Surrogate-model predictions for real and hypothetical materials (not calculations).

Task: estimate the ML-r2SCAN meta-GGA result for the Fe–Os antisite pair in Os2Fe3 [Pnma, no. 62] (charge: 0).
Answer: formation energy of a close antisite pair -0.16 eV

Task: estimate the ML-r2SCAN meta-GGA result for the C–N antisite pair in C16H15NOS [Cc, no. 9] (charge: 0).
Answer: formation energy of a close antisite pair 0.62 eV

Q: What does ML-r²SCAN+rVV10 give for the Al–La antisite pair in AlLa3N [Pm-3m, no. 221] (charge: 0)?
A: The formation energy of a close antisite pair is 3.95 eV.

Task: estimate the ML-r2SCAN meta-GGA result for the P–Zn antisite pair in Zn3P2O8 [Cmce, no. 64] (charge: 0).
Answer: formation energy of a close antisite pair 4.26 eV

Q: What does ML-r2SCAN meta-GGA give for Ga and Co on each other's sites in CoGa [Pm-3m] (charge: 0)?
A: The formation energy of a close antisite pair is 2.35 eV.

Task: estimate the ML-r²SCAN+rVV10 result for Dy and Y on each other's sites in Rb3Dy2YSe6 [C2/m] (charge: 0).
Answer: formation energy of a close antisite pair 0.01 eV

Q: What does ML-r²SCAN+rVV10 give for the Gd–Tl antisite pair in GdTlTe2 [R-3m, no. 166] (charge: 0)?
A: The formation energy of a close antisite pair is 1.29 eV.

Q: What does ML-r2SCAN meta-GGA give for the Al–Ru antisite pair in Al3RuY [Pm-3m, no. 221] (charge: 0)?
A: The formation energy of a close antisite pair is 1.90 eV.

Task: estimate the ML-r2SCAN meta-GGA result for the La–P antisite pair in Mg3LaP3 [R-3, no. 148] (charge: 0).
Answer: formation energy of a close antisite pair 5.96 eV

Task: estimate the ML-r2SCAN meta-GGA result for the Ge–V antisite pair in V2YGe2 [I4/mmm, no. 139] (charge: 0).
Answer: formation energy of a close antisite pair 3.20 eV

Task: estimate the ML-r²SCAN+U result for the V–Mg antisite pair in V3MgO8 [Iba2, no. 45] (charge: 0).
Answer: formation energy of a close antisite pair 0.35 eV

Task: estimate the ML-r2SCAN meta-GGA result for the Mg–W antisite pair in WMg3O6 [P-1, no. 2] (charge: 0).
Answer: formation energy of a close antisite pair 3.15 eV

Q: What does ML-r2SCAN meta-GGA give for the Fe–Zn antisite pair in FeInZnO4 [R3m, no. 160] (charge: 0)?
A: The formation energy of a close antisite pair is 0.36 eV.

Task: estimate the ML-r²SCAN+rVV10 result for Li and Cu on each other's sites in LiCu3TiS4 [P21/c] (charge: 0).
Answer: formation energy of a close antisite pair 0.26 eV

Task: estimate the ML-r²SCAN+rVV10 result for Ge and Sn on each other's sites in SnGeAs2 [R3m] (charge: 0).
Answer: formation energy of a close antisite pair -0.16 eV

Q: What does ML-r2SCAN meta-GGA give for the S–Ti antisite pair in Ti3S [I-42m, no. 121] (charge: 0)?
A: The formation energy of a close antisite pair is 2.91 eV.

Q: What does ML-r2SCAN meta-GGA give for B and Li on each other's sites in NaLiHSiB3O8 [P21/c] (charge: 0)?
A: The formation energy of a close antisite pair is 3.27 eV.

Q: What does ML-r2SCAN meta-GGA give for the Cd–Sr antisite pair in CdPbSrO2Br2 [Cm, no. 8] (charge: 0)?
A: The formation energy of a close antisite pair is 0.80 eV.

Q: What does ML-r2SCAN meta-GGA give for the C–P antisite pair in Ta2CP [P6_3/mmc, no. 194] (charge: 0)?
A: The formation energy of a close antisite pair is 3.53 eV.

Q: What does ML-r²SCAN+U give for the Ga–P antisite pair in GaPO3 [Pnma, no. 62] (charge: 0)?
A: The formation energy of a close antisite pair is 1.53 eV.

Q: What does ML-r2SCAN meta-GGA give for the Te–Ca antisite pair in LaCaSbTe [R3m, no. 160] (charge: 0)?
A: The formation energy of a close antisite pair is 6.13 eV.

Task: estimate the ML-r2SCAN meta-GGA result for the Sn–Ca antisite pair in orthorhombic dicalcium stannide (charge: 0).
Answer: formation energy of a close antisite pair 4.01 eV

Q: What does ML-r2SCAN meta-GGA give for the Cu–Sc antisite pair in CuIr5Sc6 [Immm, no. 71] (charge: 0)?
A: The formation energy of a close antisite pair is 1.58 eV.

Task: estimate the ML-r2SCAN meta-GGA result for the Cd–Hf antisite pair in Cd4Hf3B4 [R-3m, no. 166] (charge: 0).
Answer: formation energy of a close antisite pair 3.43 eV